## amorphous La59Hf19C11Ti11 oxide
ML-r²SCAN+rVV10 results
remark: a learned potential made the glass
ΔE_form: -3.60 eV per atom

## amorphous Ge53Zn35In12 oxide
ML-r²SCAN+rVV10 results
remark: a learned potential made the glass
ΔE_form: -1.70 eV per atom

## glassy Al0.7Si0.3OxNy (N/(N+O) = 0.57)
ML-r²SCAN+rVV10 results
remark: a learned potential made the glass
ΔE_form: -2.02 eV per atom

## amorphous K49Ga45Ti6 oxide
ML-r²SCAN+rVV10 results
remark: a learned potential made the glass
ΔE_form: -2.14 eV per atom

## glassy Ga2O3-WO3-In2O3 (43.8 mol% WO3 and 11.7 mol% In2O3, balance Ga2O3)
ML-r²SCAN+rVV10 results
remark: a learned potential made the glass
ΔE_form: -2.04 eV per atom

## glassy Nb2O5-doped WO3 (23.5 mol% Nb2O5)
ML-r²SCAN+rVV10 results
remark: a learned potential made the glass
ΔE_form: -2.39 eV per atom

## amorphous Si73B18Ta9 oxynitride with 44% N
ML-r²SCAN+rVV10 results
remark: a learned potential made the glass
ΔE_form: -1.99 eV per atom

## amorphous Zr83Si10Nb7
ML-DFT (r2SCAN) results
remark: a learned potential made the glass
ΔE_form: -0.08 eV per atom